According to ML-r²SCAN+rVV10, Ta3TiS8 [#166] (remark: probably metallic, and in good metals electrons carry most of the heat) has a theoretical minimum κL of 0.599 W/(m K).

According to ML-r2SCAN meta-GGA, Ca5Au4Ga [#123] (remark: probably metallic, and in good metals electrons carry most of the heat) has a theoretical minimum κL of 0.471 W/(m K).

According to ML-r²SCAN+rVV10, CaZn2Ni3Pt3O12 [#82] has a theoretical minimum κL of 1.23 W/(m K).

At the ML-r2SCAN meta-GGA level, W4Mn [#87] (remark: probably metallic, and in good metals electrons carry most of the heat) shows a theoretical minimum κL of 0.93 W/(m K).

At the ML-r2SCAN meta-GGA level, NH4LiZnCl4 [#33] shows a theoretical minimum κL of 0.616 W/(m K).

At the ML-r2SCAN meta-GGA level, SrY5In3 [#193] (remark: probably metallic, and in good metals electrons carry most of the heat) shows a theoretical minimum κL of 0.520 W/(m K).

At the ML-r2SCAN meta-GGA level, Sc2PdNi [Amm2] (remark: probably metallic, and in good metals electrons carry most of the heat) shows a theoretical minimum κL of 0.768 W/(m K).

At the ML-r²SCAN+U level, Zn2Mo3O8 [#186] shows a theoretical minimum κL of 1.52 W/(m K).

At the ML-r2SCAN meta-GGA level, LaAsON [#129] (remark: probably metallic, and in good metals electrons carry most of the heat) shows a theoretical minimum κL of 0.765 W/(m K).

According to ML-r²SCAN+U, GdCuBeFeO6 [#36] has a theoretical minimum κL of 1.53 W/(m K).

At the ML-r²SCAN+rVV10 level, Sn8SbP3Te4 [R-3m] (remark: probably metallic, and in good metals electrons carry most of the heat) shows a theoretical minimum κL of 0.502 W/(m K).

At the ML-r2SCAN meta-GGA level, In2Sc2Ge2N [#139] (remark: probably metallic, and in good metals electrons carry most of the heat) shows a theoretical minimum κL of 0.760 W/(m K).

According to ML-r2SCAN meta-GGA, ordered SrZnSi0.75Sn0.25Pt [#160] (remark: probably metallic, and in good metals electrons carry most of the heat) has a theoretical minimum κL of 0.574 W/(m K).

At the ML-r2SCAN meta-GGA level, La9In4 [#87] (remark: probably metallic, and in good metals electrons carry most of the heat) shows a theoretical minimum κL of 0.326 W/(m K).

According to ML-r2SCAN meta-GGA, Zr4ScAl5 [#123] (remark: probably metallic, and in good metals electrons carry most of the heat) has a theoretical minimum κL of 0.99 W/(m K).

According to ML-r2SCAN meta-GGA, Hf9Ga3SiSb3Pt2 [#189] (remark: probably metallic, and in good metals electrons carry most of the heat) has a theoretical minimum κL of 0.679 W/(m K).